Estimated by a model fitted to DFT

ML-predicted r2SCAN+rVV10 run on Fd-3m Si(100) on Cmc21 SrBi2Ta2O9(100) finished: work of separation = 2.62 J/m²
ML-predicted r2SCAN+rVV10 run on LaMg(111) (Pm3̄m)/SiC₂N₄(111) (Pn3̄m) (remark: this method failed a lab check: work of separation) finished: work of separation = 1.79 J/m²
ML-predicted r2SCAN+rVV10 run on Ca₃Ti₂O₇(110) (Cmc2₁)/BiGaO₃(010) (Pcca) finished: work of separation = 0.89 J/m²
ML-predicted r2SCAN+rVV10 run on LaOCl(001) (P4/nmm)/BaH₂(001) (Pnma) finished: work of separation = 0.26 J/m²
ML-predicted r2SCAN+rVV10 run on KCl(100) (Fm3̄m)/HgCdO₂(010) (C2/m) finished: work of separation = 0.41 J/m²
ML-predicted r2SCAN+rVV10 run on Pm-3m PdCu3(110) on P63/mmc Pt2B(10-10) finished: work of separation = 3.14 J/m²
ML-predicted r2SCAN+rVV10 run on P-62m Pt2Ge(10-11) on Pm-3m Ca3SnO(110) (remark: this method failed a lab check: work of separation) finished: work of separation = 2.49 J/m²
ML-predicted r2SCAN+rVV10 run on NbPd₃(001) (I4/mmm)/BiOBr(001) (P4/nmm) (remark: this method failed a lab check: work of separation) finished: work of separation = 0.97 J/m²